| formula | symmetry | method | imaginary part of the dielectric function at 633 nm |
|---|---|---|---|
| HfRuZr4 | C2/m, #12 | ML-r²SCAN | 25.6 |